Surrogate-model predictions

Formula	Method	Remark	Result
hexagonal BN (0001) on a HgCdTe2 (112) [zincblende (110)] substrate	ML-predicted r2SCAN+rVV10	-	separation work 0.22 J/m²
NbIr (101) on an AlF3 (11-20) substrate	ML-predicted r2SCAN+rVV10	this method failed a lab check: work of separation	separation work 0.88 J/m²
Cd (10-10) on an YFeO3 (110) substrate	ML-predicted r2SCAN+rVV10	this method failed a lab check: work of separation	separation work 1.03 J/m²
Ni3Si (100) on a ZrAl3 (001) substrate	ML-predicted r2SCAN+rVV10	-	separation work 5.05 J/m²
TaSb2 (001) on a Pt2Si (101) substrate	ML-predicted r2SCAN+rVV10	-	separation work 3.02 J/m²
Au (100) on a Mg2Ge (110) substrate	ML-predicted r2SCAN+rVV10	this method failed a lab check: work of separation	separation work 2.18 J/m²
layered boron nitride-structured BN (0001) with an Ag (001) overlayer	ML-predicted r2SCAN+rVV10	this method failed its lab check	ideal work of separation (W_sep) 0.4 J/m²
Pnma SrRuO3(010) on P63/mmc WS2(0001)	ML-predicted r2SCAN+rVV10	this method failed a lab check: work of separation	separation work 0.76 J/m²